Formula, Space group, Case, Method, Remark, Result
tetragonal titanium magnesium sulfide (TiMgS2), #123, (111) surface, ML-RPBE, -, RPBE-calculated carbon adsorption energy ΔE_C* 3.61 eV
orthorhombic Mg2GeS4, #62, "(121) surface, from the bulk band edges", ML-DFT-HSE06, -, ionization energy 7.32 eV
monoclinic MnNi2Bi4Se2S7, #4, at 300 K, ML-r2SCAN+rVV10, -, isotope-pure lattice thermal conductivity (LTC) 1.14 W m-1 K-1
a-(BaO)0.974(Ta2O5)0.026, -, -, ML-r2SCAN+rVV10, a learned potential made the glass, Young's modulus (Y) 37.3 GPa